Within ML-r2SCAN+rVV10, Pa3̄ PdAs₂(100) with a R3̄m PdCoO₂(0001) overlayer (remark: this method failed a lab check) is found to have a work of separation of 3.53 J/m2.
the InAs₁₋ₓSbₓ (x = 0.125)/InP heterojunction on InAs₀.₂₅P₀.₇₅(001) was studied in ML-HSE06+SOC (remark: this method failed a lab check), where its VBM of InAs₀.₈₇₅Sb₀.₁₂₅ relative to InP equals 0.70 eV.
amorphous silicon tantalum aluminum oxide (Ta/(Si+Ta+Al) = 0.38, Al/(Si+Ta+Al) = 0.18) was studied in ML-HSE (remark: a learned potential made the glass), where its estimated band gap (tail states included) equals 4.91 eV.
Within ML-r2SCAN+rVV10, BeZnTe₂ in Pmn2₁, orthorhombic (remark: without LO-TO splitting) is found to have a highest Γ-point phonon frequency of 480 cm⁻¹.